Machine-learning estimates for materials that may not exist.

crystal  space group  theory  predicted energy gap [eV]
Ba2Ir2GeCu  P4mm  ML-HSE  0.0
Ba2YTaO6  P21/c  ML-DD-r2SCANH with spin-orbit coupling  6.1